Output of a DFT surrogate for real and hypothetical materials (not simulated directly):

According to ML-r2SCAN, the (130) surface of CrGaB [Cmcm] has an E_vac − EF of 4.63 eV.
According to ML-r2SCAN, Ca₃GaP₃ [Cmce] has an effective mass of a hole (m*h) of 0.80 m_e.
At the ML-r2SCAN+rVV10 with HSE06 band edges level, Pt(001)/PbF₂(111) shows a Schottky barrier Φn of 3.21 eV.
According to ML-r2SCAN with HSE06's shift, amorphous Ge16Sb19S45Ba20 (remark: a learned potential made the glass; this method failed a lab check) has an estimated Tauc gap of 1.69 eV.
According to ML-r2SCAN with HSE06 band edges, a La_Ag center in silver bismuth telluride [R3m] (defect formation energy minimized over growth conditions) (remark: further charges may be stable) has a formation energy (EF = Eg/2) of 1.64 eV.
At the ML-r2SCAN+rVV10 with HSE06 band edges level, R-3m Pt3Te4(0001) on I41/a SrAu2O4(101) (remark: this method failed a lab check) shows a Schottky barrier Φn of 1.38 eV.
According to ML-r2SCAN with HSE06 band edges, Ti₅Si₃/α-Ga₂O₃(0001) (remark: this method failed a lab check) has a Schottky barrier Φn of 0.02 eV.
At the ML-r2SCAN with HSE06's shift level, amorphous Al64Co33La3 oxide (remark: a learned potential made the glass; this method failed a lab check) shows an estimated Tauc gap of 4.27 eV.
At the ML-r2SCAN+rVV10 with HSE06 band edges level, P4/nmm BiOF(001) on I-42d CuGaSe2(101) shows a barrier height for holes going from BiOF to CuGaSe₂ of -2.82 eV.
According to ML-r2SCAN, Sc₆TeP₂ [C2/m] has a ħω_p of 2.15 eV.
At the ML-r2SCAN+U level, CsTlCu₂O₂ [P4̄] (300 K) shows a κL (isotopically pure) of 0.56 W m⁻¹ K⁻¹.
According to ML-r2SCAN, the (11-20) surface of CaZnTeS [R3m] has an E_surf of 0.40 J m⁻².